Estimates, from a fitted model

# ML-estimated band-gap energy [eV]; ML-estimated elastic modulus [GPa]; ML-estimated Debye temperature θ_D [K]; ML-estimated melting temperature [K]
Ga0.8As1.2Te0.15 | 1.2, 87, 286, 1200
GeFe2S5 | 0.9, 73, 320, 1300
Tl8S3.29Te11.71 | 0.9, 24.3, 123, 650
DyRbS3Zn (#63) | 3.3, 53, 237, 1500
Al0.04Zn1.1Cu1.85Sn0.96S4.1 | 1.5, 78, 309, 1300
Pb0.48Sn0.52Te | 0.07, 62, 184, 1100
RbCo0.94Pd0.06Cl3 | 3.0, 24.8, 191, 750
Rb2IrBr6 | 1.5, 15.7, 115, 760